Surrogate-model predictions

When the Hf_Ti-V_O pair in rutile TiO2 (space group P42/mnm) is calculated with surrogate HSE06, the binding energy with the Fermi level at the host's own trapped hole's level is -0.14 eV.
We ran ML-predicted HSE06 on a nearest-neighbor pair of a nickel interstitial and a C_N substitution in wurtzite GaN and found that its equilibrium binding energy at the conduction band's bottom is 0.38 eV.
We ran surrogate HSE06 on the nearest-neighbour pair of Sb on the Sn sublattice and the Cl_i defect in litharge-type SnO and found that its binding energy (positive if they attract) (Sb_Sn(+1) + Cl_i(-1) → Sb_Sn–Cl_i(0)) is 0.42 eV.
We ran ML-HSE06 on a single Fe interstitial with F on the S sublattice as its nearest neighbour in 2H-MoS2 (space group P63/mmc) and found that its neutral-state association energy is 0.9 eV.
When Sn in place of one Zr atom beside N at an O site in monoclinic ZrO2 is calculated with surrogate HSE06, the binding energy of the complex formed via N_O(+4) + Sn_Zr(0) → N_O–Sn_Zr(+4) is 0.45 eV.
When a complex of a Sb atom occupying a Ge site and Te replacing an O atom in rutile GeO2 (space group P42/mnm) is calculated with ML-estimated HSE06, the binding energy with pair and constituents neutral is -0.03 eV.
When Hf substituting for Ga next to W replacing an In atom in crystalline InGaZnO4, with Ga and Zn ordered in rows is calculated with surrogate HSE06, the fixed-charge binding energy for Hf_Ga(+1) + W_In(+3) → Hf_Ga–W_In(+4) is -0.62 eV.
We ran estimated HSE06 on F replacing a Si atom paired with an extra, interstitial K atom in 4H-SiC and found that its binding energy (positive if they attract) (Fermi level at the valence band's top) is -0.34 eV.